Task: estimate the ML-r2SCAN result for a-Si0.69Y0.31O1.04N0.54 (remark: a learned potential made the glass).
Answer: predicted gap with tail states 3.60 eV

Task: estimate the ML-r2SCAN result for Ra2RhSbO6 (No. 225).
Answer: plasma frequency 1.23 eV

Task: estimate the ML-r2SCAN+rVV10 result for ZnSnP2(101) covered by Te(10-10) (remark: this method failed a lab check).
Answer: work of separation 0.67 J/m²

Q: What does ML-r2SCAN give for Mo3N4 (No. 150)?
A: The energy of formation is -0.50 eV/atom.

Task: estimate the ML-r2SCAN result for Al3BC2S2 (No. 2).
Answer: electronic permittivity by r2SCAN 5.68

Task: estimate the ML-r2SCAN+rVV10 result for C10H18CdBr4O8 (No. 12).
Answer: hole mass 5.1 m_e

Task: estimate the ML-r2SCAN result for Nb3Co2Au3 (No. 10).
Answer: bulk modulus 168 GPa

Q: What does ML-r2SCAN give for Pt with P in solid solution (900 K)?
A: The free energy of segregation to grain boundaries is -1.38 eV.

Q: What does ML-r2SCAN give for Mn3Ga (No. 86)?
A: The shear modulus is 48.2 GPa.

Task: estimate the ML-r2SCAN+rVV10 result for tin monosulfide (No. 87) (T = 300 K).
Answer: isotopically pure lattice thermal conductivity 1.63 W/(m K)

Q: What does ML-HSE06 give for Cs2LaCl5 (No. 62)?
A: The electronic permittivity is 2.82.

Q: What does ML-r2SCAN with HSE06 band edges give for the CoSi2/4H-SiC(0001) interface (remark: this method failed a lab check)?
A: The electron barrier is 1.28 eV.

Q: What does ML-r2SCAN+rVV10 give for Cd8Te7S (No. 111)?
A: The bulk modulus is 43.7 GPa.

Q: What does ML-HSE06+SOC give for the GaP–Ga0.6875In0.3125As heterointerface, pseudomorphic on In0.277Al0.723As(110) (remark: this method failed a lab check)?
A: The electron barrier from the first layer into the second is -0.26 eV.

Task: estimate the ML-RPBE result for a (101) slab of iron arsenide (No. 62).
Answer: adsorption energy of O by RPBE 0.37 eV

Task: estimate the ML-r2SCAN on a learned potential's paths result for vacancy-mediated O self-diffusion in Ge6O (No. 163) (path: the easiest).
Answer: migration barrier 1.71 eV

Task: estimate the ML-PBEsol result for LaLuTe2Rh2O12 (No. 2).
Answer: predicted band gap 1.28 eV

Q: What does ML-r2SCAN+rVV10 give for monolayer SnS on VTe2?
A: The unrelaxed work of separation is 0.35 J/m².

Q: What does ML-HSE06+SOC give for the Ga0.5In0.5P–AlAs heterointerface, pseudomorphic on InP(001) (remark: this method failed a lab check)?
A: The hole barrier from the first layer into the second is 0.12 eV.

Q: What does ML-r2SCAN with hybrid band edges give for the amorphous Al0.7La0.3O0.91N0.39/4H-SiC interface (remark: a learned potential made the glass; this method failed a lab check)?
A: The electron barrier is 0.56 eV.

Task: estimate the ML-r2SCAN+rVV10 with HSE06 band edges result for R-3m RbLaSe2(10-14) on Pc Ag2ZnSiS4(010).
Answer: valence offset (film less substrate) 0.38 eV

Task: estimate the ML-r2SCAN+rVV10 result for VTc(110) covered by Cu6Sn5(001) (remark: this method failed a lab check).
Answer: work of separation 3.22 J/m²

Q: What does ML-r2SCAN+rVV10 with HSE06 band edges give for BaMg2Bi2(0001) with a SrSn(010) overlayer (remark: this method failed a lab check)?
A: The electron barrier is 0.19 eV.

Q: What does ML-r2SCAN+rVV10 give for P63/mmc Ta2GaC(0001) on Cmcm BaCu4S3(010) (remark: this method failed a lab check)?
A: The work of separation is 2.01 J/m².

Task: estimate the ML-r2SCAN+U result for SnBi2W7O24 (No. 6).
Answer: bulk modulus 85 GPa

Q: What does ML-r2SCAN give for Ag2Au8Al3 (Cmmm)?
A: The energy of formation is -0.21 eV/atom.

Task: estimate the ML-r2SCAN+U result for Bi3NiMn2O9 (No. 12) (remark: without LO-TO splitting).
Answer: top optical phonon 622 cm-1

Q: What does ML-r2SCAN give for V3Sc2 (No. 127)?
A: The bulk modulus is 81 GPa.

Task: estimate the ML-r2SCAN result for Co and Nb on each other's sites in NbCoP (C2/m) (charge: 0).
Answer: energy to exchange two nearby atoms 3.20 eV

Task: estimate the ML-r2SCAN result for FeGa35N36 (P3m1).
Answer: mean electron mass 1.46 m_e

Q: What does ML-HSE06 give for a (001) slab of CaMgF4 (No. 88) (from the bulk band edges)?
A: The ionization energy is 10.55 eV.

Q: What does ML-r2SCAN+rVV10 on a learned potential's paths give for diffusion of interstitial Ca in Ca6HfS8 (No. 225) (ion charge: 1, path: the easiest)?
A: The migration barrier is 2.29 eV.